Source of all values: a machine-learned model estimating the named method's output, not calculations or measurements. Some random noise has been added.

The predicted association energy for neutral defects (energy cost of separating the pair) for a Pd atom occupying a Ge lattice site next to a Sn atom occupying a Si lattice site (PdGe–SnSi) in zinc-blende Si0.5Ge0.5 (long-range-ordered alloy), using ML-estimated DFT-HSE06, is 0.0 eV.
The entry for MnP-type nickel germanide (111) coated with copper(111), with zirconium at 0.40 monolayer coverage at the boundary (remark: not checked against measurements) records the ML-estimated DFT-r2SCAN relaxed work of separation (cost per unit area of detaching the film, with the impurity on the more favourable face) as 2.5 J/m^2.
ML-estimated DFT-HSE06 | a bismuth–copper defect pair (Bi_Se–Cuᵢ) in zinc-blende ZnSe (F4̄3m) | binding energy (positive if they attract) (between neutral defects) | 2.2 eV
Checked the ML-estimated DFT-r2SCAN energy of segregation (dopant at the optimal interface site minus dopant in the semiconductor) for the beryllium-on-Si substitution at the silicon(100) face beneath a layer of ScRh (remark: an idealized interface) and got -1.7 eV.
The ML-estimated DFT-HSE06 association energy (neutral defects, isolated defects minus complex) for the complex formed by a substitutional Mn dopant and a substitutional Ba dopant in Ge is 1.4 eV.
The predicted relaxed interfacial work of separation for the palladium(111)-on-sinoite-type disilicon dinitride oxide (110) interface carrying 0.67 ML of oxygen (remark: this method failed its lab check), using ML-estimated r2SCAN+rVV10, is about 2.1 J/m^2.
The ML-estimated DFT-HSE06 functional places the cumulative binding energy for the InGa2V cluster in α-Ge (remark: all defects neutral) at about 2.41 eV.
